* Sr₂SiAl [R3m]: ML-r2SCAN bulk modulus B 29.2 GPa
* Sr₃InSiPd₄ [C2/m]: ML-r2SCAN bulk modulus B 60 GPa
* Mg2Be7NiSe8O2 [C2]: ML-r²SCAN+rVV10 bulk modulus B 86 GPa
* Ba₃NiGe₂O₈ [P1]: ML-r2SCAN bulk modulus B 74 GPa
* BiHf₃S₂ [Cmcm]: ML-PBEsol bulk modulus B 118 GPa
* Y₂AgNiO₅ [Pna2₁]: ML-r²SCAN+U bulk modulus B 135 GPa
* ScPdIn [P6̄2m]: ML-r2SCAN bulk modulus B 106 GPa
* Y₄Si₆Ni₉Ag₂Rh₂ [Imm2]: ML-r2SCAN bulk modulus B 152 GPa
* HfMn2B6 [P6/mmm]: ML-r2SCAN bulk modulus B 228 GPa
* Gd₂(C₂O₄)(HPO₃)₂·4H₂O [P1̄]: ML-r2SCAN bulk modulus B 42.5 GPa
* weberite-type Y₃TaO₇ [C222₁]: ML-r2SCAN bulk modulus B 153 GPa
* BaLaAgS₃ [P4₂/mmc]: ML-r²SCAN+rVV10 bulk modulus B 56 GPa
* Si₃Se₂ [P1̄]: ML-r²SCAN+rVV10 bulk modulus B 32.7 GPa
* Tl2BiCu3F11 [Cm]: ML-r²SCAN+U bulk modulus B 45.9 GPa
* MgAl2SnP4 [I-4]: ML-r2SCAN bulk modulus B 76 GPa
* Ti4IrPd [P4/mmm]: ML-r2SCAN bulk modulus B 171 GPa
* Ca₂AlMoO₅ [Cc]: ML-r²SCAN+U bulk modulus B 131 GPa
* Ti₄Al₂N [Fd3̄m]: ML-r2SCAN bulk modulus B 148 GPa
* LaGaBr6 [R-3]: ML-r2SCAN bulk modulus B 11.1 GPa
* RuSi₁₅C₁₆ [Cm]: ML-r2SCAN bulk modulus B 227 GPa
* Ba₃TiSe₅ [Pmmn]: ML-r2SCAN bulk modulus B 36.3 GPa
* HfScZnCrAu7 [Cm]: ML-r2SCAN bulk modulus B 136 GPa
* Fe2RhBO6 [Pnma]: ML-r²SCAN+U bulk modulus B 217 GPa
* Li₂Mn₉GeO₁₂ [P3m1]: ML-r²SCAN+U bulk modulus B 105 GPa
* Rb2ZnBr4 [Pnma]: ML-r²SCAN+rVV10 bulk modulus B 14.7 GPa
* Ti₄LaZn₅ [Cm]: ML-r2SCAN bulk modulus B 92 GPa
* Sr₃Ga₃NbGe₂O₁₄ [P321]: ML-r2SCAN bulk modulus B 102 GPa
* Rb₅Se₂Cl [I4/mcm]: ML-r²SCAN+rVV10 bulk modulus B 15.3 GPa
* Mn₃ZnAg₉Ru₃ [C2]: ML-r2SCAN bulk modulus B 122 GPa
* RaAgSeF [C2/c]: ML-r2SCAN bulk modulus B 46.5 GPa
* NaMg₂RuH₇ [C2]: ML-r2SCAN bulk modulus B 51.5 GPa
* Sr₂Al₄TlGe₃B₆ [P4/mmm]: ML-LDA bulk modulus B 87 GPa